Calculated results with some random noise added

approximate HSE06 run on monoclinic HfO2, Sr on Hf's site next to interstitial Cu finished: thermodynamic +2/+1 level above the valence band = 0.46 eV